# A fitted model's guesses for known or invented materials

We ran ML-HSE06 hybrid DFT on a (010)-oriented wurtzite-kesterite Cu2ZnGeS4 surface (from the bulk band edges) and found that its electron affinity χ is 3.93 eV.